Properties predicted by machine learning for possibly hypothetical materials

vanadium diboride on top of β-Ga₂O₃(-201) by ML-r2SCAN with HSE06 band edges (remark: this method failed a lab check) -> Ec − EF at the interface -0.1 eV
rock-salt LiI by ML-r2SCAN meta-GGA -> r2SCAN electronic dielectric constant 3.9